Values estimated by a neural network for real and hypothetical materials

| Compound | Space group | Functional | Remark | Result |
|---|---|---|---|---|
| rhombohedral Sr2ZrSnO6 | R3, rhombohedral | ML-r²SCAN | - | hydrostatic piezoelectric strain coefficient (magnitude) 5.38 pC/N |
| orthorhombic Zr2N2S | Cmmm, orthorhombic | ML-r²SCAN | - | second-order elastic constant C12 120 GPa |
| tetragonal CrFe4Co2Ru2 | P4/mmm, tetragonal | ML-r²SCAN+U | - | vib. free energy (200 K) 21.6 meV/atom |
| interface between ScSi and O-terminated diamond(111) | - | ML-r²SCAN with HSE06 band edges | this method failed a lab check | φBp 1.77 eV |